Surrogate-model predictions

La(001) coating on ZrC(001) (rock salt type) by ML-r2SCAN+rVV10 (remark: this method has passed no lab check, and failed one on pairs that react) -> separation work 1.98 J m-2
Pnma ZrGe(010) on Ibam Ba2ZnBi2(011) by ML-r2SCAN+rVV10 (remark: this method failed a lab check: work of separation) -> ideal work of separation (W_sep) 1.27 J m-2
Pm-3m AuZn(110) on P63mc CdS(10-10) by ML-r2SCAN+rVV10 (remark: this method failed a lab check: work of separation) -> ideal work of separation (W_sep) 0.92 J m-2
Pnnm CrB4(101) on Pm-3m ScPt(111) by ML-r2SCAN+rVV10 -> ideal work of separation (W_sep) 2.83 J m-2
Ir(001) coating on RuB₂(210) (ruthenium diboride type) by ML-r2SCAN+rVV10 (remark: this method has passed no lab check, and failed one on pairs that react) -> separation work 4.6 J m-2
cubic NiSi₂(110)/hexagonal Hf(0001) stack by ML-r2SCAN+rVV10 -> ideal work of separation (W_sep) 3.82 J m-2
cubic ZnAl₂O₄(100)/cubic KMgH₃(100) stack by ML-r2SCAN+rVV10 -> ideal work of separation (W_sep) 1.55 J m-2
hexagonal C(0001)/hexagonal MgTe(101̄0) stack by ML-r2SCAN+rVV10 (remark: this method failed a lab check: work of separation) -> ideal work of separation (W_sep) 0.22 J m-2
cubic Pt(111)/cubic BaO(100) stack by ML-r2SCAN+rVV10 (remark: this method failed a lab check: work of separation) -> ideal work of separation (W_sep) 1.15 J m-2
cubic Al(110)/cubic ZrRh₃(111) stack by ML-r2SCAN+rVV10 -> ideal work of separation (W_sep) 4.12 J m-2
Fm-3m TiN(100) on Cmme Pb2OClF(010) by ML-r2SCAN+rVV10 (remark: this method failed a lab check: work of separation) -> ideal work of separation (W_sep) 0.52 J m-2
hexagonal NbN(101̄0)/cubic GaSb(100) stack by ML-r2SCAN+rVV10 (remark: this method failed a lab check: work of separation) -> ideal work of separation (W_sep) 0.71 J m-2
P4/mmm CoPt(001) on I4/mcm Ta2Ni(110) by ML-r2SCAN+rVV10 -> ideal work of separation (W_sep) 5.43 J m-2
cubic Pd(100)/cubic ZrN(100) stack by ML-r2SCAN+rVV10 -> ideal work of separation (W_sep) 3.38 J m-2
orthorhombic PtSi(100)/cubic Yb(100) stack by ML-r2SCAN+rVV10 -> ideal work of separation (W_sep) 3.33 J m-2
tetragonal IrO₂(110)/orthorhombic LiC(011) stack by ML-r2SCAN+rVV10 (remark: this method failed a lab check: work of separation) -> ideal work of separation (W_sep) 1.97 J m-2
cubic PrMg₂(110)/cubic TmNiSb(110) stack by ML-r2SCAN+rVV10 (remark: this method failed a lab check: work of separation) -> ideal work of separation (W_sep) 2.14 J m-2
tetragonal CoSn₂(101)/cubic Cu(111) stack by ML-r2SCAN+rVV10 -> ideal work of separation (W_sep) 2.17 J m-2
Fm-3m HfB12(100) on P63/mmc Mo2GaC(0001) by ML-r2SCAN+rVV10 -> ideal work of separation (W_sep) 5.26 J m-2
cubic MgAu(110)/hexagonal WB₂(0001) stack by ML-r2SCAN+rVV10 -> ideal work of separation (W_sep) 3.39 J m-2
cubic Al(111)/orthorhombic HfGe₂(001) stack by ML-r2SCAN+rVV10 -> ideal work of separation (W_sep) 1.91 J m-2
P63/mmc PtSn(10-11) on I4/mmm TiH2(101) by ML-r2SCAN+rVV10 -> ideal work of separation (W_sep) 1.95 J m-2
rhombohedral Sr₃P₂O₈(0001)/hexagonal SrIn₂P₂(0001) stack by ML-r2SCAN+rVV10 -> ideal work of separation (W_sep) 0.33 J m-2
tetragonal Sn(110)/cubic AcH₂(111) stack by ML-r2SCAN+rVV10 -> ideal work of separation (W_sep) 1.3 J m-2
I4/mcm Fe2B(001) on Fm-3m ScS(100) by ML-r2SCAN+rVV10 -> ideal work of separation (W_sep) 2.83 J m-2
orthorhombic Pd₃S(001)/cubic AlSb(100) stack by ML-r2SCAN+rVV10 (remark: this method failed a lab check: work of separation) -> ideal work of separation (W_sep) 2.47 J m-2
cubic NdCd(110)/orthorhombic ZrSi₂(021) stack by ML-r2SCAN+rVV10 -> ideal work of separation (W_sep) 2.27 J m-2
cubic TmAu(110)/hexagonal Ti₃Al(0001) stack by ML-r2SCAN+rVV10 -> ideal work of separation (W_sep) 2.92 J m-2
cubic LaSe(100)/orthorhombic Ba₂In₂O₅(100) stack by ML-r2SCAN+rVV10 (remark: this method failed a lab check: work of separation) -> ideal work of separation (W_sep) 3.03 J m-2
cubic YB₆(110)/cubic Au(110) stack by ML-r2SCAN+rVV10 -> ideal work of separation (W_sep) 2.77 J m-2
cubic SiGe(110)/orthorhombic OsSb₂(110) stack by ML-r2SCAN+rVV10 -> ideal work of separation (W_sep) 1.59 J m-2
trigonal Sm₂O₂S(011̄1)/tetragonal CaGeN₂(001) stack by ML-r2SCAN+rVV10 -> ideal work of separation (W_sep) 1.56 J m-2